# Predictions of a model fitted to DFT for real and hypothetical materials

β-Ga$_{1.5}$Al$_{0.5}$O$_{3}$/β-Al$_{1.25}$In$_{0.25}$Ga$_{0.5}$O$_{3}$ on β-Al$_{1.5}$In$_{0.5}$O$_{3}$(001) | an ML model of a dielectric-dependent hybrid+SOC (remark: this method failed a lab check) | hole barrier from the first layer into the second 0.25 eV
KTaO$_{3}$/BaSnO$_{3}$ on SrHfO$_{3}$(001) | an ML model of a dielectric-dependent hybrid+SOC (remark: this method failed a lab check) | hole barrier from the first layer into the second 0.46 eV
K0.5Ag0.5NbO3/K0.5Na0.5TaO3 on SrTiO3(001) | an ML model of a dielectric-dependent hybrid+SOC (remark: this method failed a lab check) | hole barrier from the first layer into the second 0.72 eV
KSbO3/K0.5Ag0.5Ta0.75Nb0.25O3 on KTaO3(001) | an ML model of a dielectric-dependent hybrid+SOC (remark: this method failed a lab check) | hole barrier from the first layer into the second -0.47 eV
SrSnO3/KTa0.5Nb0.5O3 on PbZr0.5Ge0.5O3(001) | an ML model of a dielectric-dependent hybrid+SOC (remark: this method failed a lab check) | hole barrier from the first layer into the second -0.63 eV
β-Al1.25In0.5Ga0.25O3/β-Al0.5In0.5GaO3 on β-Ga2O3(−201) | an ML model of a dielectric-dependent hybrid+SOC (remark: this method failed a lab check) | hole barrier from the first layer into the second -0.32 eV
β-Ga$_{2}$O$_{3}$/β-In$_{0.5}$Al$_{0.5}$GaO$_{3}$ on β-Al$_{0.5}$Ga$_{1.5}$O$_{3}$(010) | an ML model of a dielectric-dependent hybrid+SOC (remark: this method failed a lab check) | hole barrier from the first layer into the second -0.27 eV
CaGeO$_{3}$/CaSnO$_{3}$ on SrZr$_{0.5}$Sn$_{0.5}$O$_{3}$(001) | an ML model of a dielectric-dependent hybrid+SOC (remark: this method failed a lab check) | hole barrier from the first layer into the second 0.70 eV
NaTaO3/Sr0.5Pb0.5Hf0.75Ge0.25O3 on CaHfO3(001) | an ML model of a dielectric-dependent hybrid+SOC (remark: this method failed a lab check) | hole barrier from the first layer into the second -0.96 eV
β-Ga$_{1.75}$Al$_{0.25}$O$_{3}$/β-Al$_{0.75}$In$_{0.5}$Ga$_{0.75}$O$_{3}$ on β-Al$_{1.25}$In$_{0.5}$Ga$_{0.25}$O$_{3}$(010) | an ML model of a dielectric-dependent hybrid+SOC (remark: this method failed a lab check) | hole barrier from the first layer into the second 0.01 eV
β-Ga$_{0.5}$Al$_{1.5}$O$_{3}$/β-Ga$_{2}$O$_{3}$ on β-Al$_{0.5}$In$_{0.25}$Ga$_{1.25}$O$_{3}$(010) | an ML model of a dielectric-dependent hybrid+SOC (remark: this method failed a lab check) | hole barrier from the first layer into the second -0.14 eV
β-Ga$_{1.5}$In$_{0.5}$O$_{3}$/β-AlGa$_{0.5}$In$_{0.5}$O$_{3}$ on β-Al$_{0.75}$Ga$_{1.25}$O$_{3}$($\bar{2}$01) | an ML model of a dielectric-dependent hybrid+SOC (remark: this method failed a lab check) | hole barrier from the first layer into the second 0.11 eV
β-Al1.5Ga0.5O3/β-Al0.5In0.25Ga1.25O3 on β-Ga2O3(001) | an ML model of a dielectric-dependent hybrid+SOC (remark: this method failed a lab check) | hole barrier from the first layer into the second -0.33 eV
β-In$_{0.5}$Al$_{1.5}$O$_{3}$/β-Ga$_{1.25}$Al$_{0.75}$O$_{3}$ on β-Al$_{1.5}$In$_{0.25}$Ga$_{0.25}$O$_{3}$(010) | an ML model of a dielectric-dependent hybrid+SOC (remark: this method failed a lab check) | hole barrier from the first layer into the second -0.24 eV
β-Al1.25In0.5Ga0.25O3/β-Al0.5Ga1.5O3 on β-Al0.5In0.5GaO3(001) | an ML model of a dielectric-dependent hybrid+SOC (remark: this method failed a lab check) | hole barrier from the first layer into the second -0.22 eV
β-In$_{0.25}$Al$_{0.75}$GaO$_{3}$/β-In$_{0.5}$Al$_{0.5}$GaO$_{3}$ on β-Al$_{1.25}$In$_{0.25}$Ga$_{0.5}$O$_{3}$(001) | an ML model of a dielectric-dependent hybrid+SOC (remark: this method failed a lab check) | hole barrier from the first layer into the second -0.29 eV
Bi$_{0.5}$La$_{0.5}$ScO$_{3}$/LaLuO$_{3}$ on KTa$_{0.75}$Nb$_{0.25}$O$_{3}$(001) | an ML model of a dielectric-dependent hybrid+SOC (remark: this method failed a lab check) | hole barrier from the first layer into the second 0.33 eV
PbSnO$_{3}$/LaScO$_{3}$ on SrTiO$_{3}$(001) | an ML model of a dielectric-dependent hybrid+SOC (remark: this method failed a lab check) | hole barrier from the first layer into the second 0.51 eV
β-Al$_{1.25}$In$_{0.5}$Ga$_{0.25}$O$_{3}$/β-In$_{0.25}$Al$_{0.75}$GaO$_{3}$ on β-InGaO$_{3}$($\bar{2}$01) | an ML model of a dielectric-dependent hybrid+SOC (remark: this method failed a lab check) | hole barrier from the first layer into the second -0.07 eV
La$_{0.5}$Bi$_{0.5}$Ga$_{0.25}$Sc$_{0.75}$O$_{3}$/KNbO$_{3}$ on BaZr$_{0.75}$Hf$_{0.25}$O$_{3}$(001) | an ML model of a dielectric-dependent hybrid+SOC (remark: this method failed a lab check) | hole barrier from the first layer into the second 0.25 eV
β-Al0.75Ga1.25O3/β-Al1.5In0.25Ga0.25O3 on β-Al1.5Ga0.5O3(−201) | an ML model of a dielectric-dependent hybrid+SOC (remark: this method failed a lab check) | hole barrier from the first layer into the second -0.03 eV
SrSnO$_{3}$/YLu$_{0.5}$In$_{0.5}$O$_{3}$ on BaSn$_{0.5}$Ti$_{0.5}$O$_{3}$(001) | an ML model of a dielectric-dependent hybrid+SOC (remark: this method failed a lab check) | hole barrier from the first layer into the second -0.98 eV
β-AlGa$_{0.75}$In$_{0.25}$O$_{3}$/β-Al$_{0.75}$In$_{0.5}$Ga$_{0.75}$O$_{3}$ on β-Al$_{1.25}$Ga$_{0.75}$O$_{3}$(001) | an ML model of a dielectric-dependent hybrid+SOC (remark: this method failed a lab check) | hole barrier from the first layer into the second -0.30 eV
β-Al1.5In0.5O3/β-Al0.75In0.5Ga0.75O3 on β-Al0.25In0.25Ga1.5O3(−201) | an ML model of a dielectric-dependent hybrid+SOC (remark: this method failed a lab check) | hole barrier from the first layer into the second -0.35 eV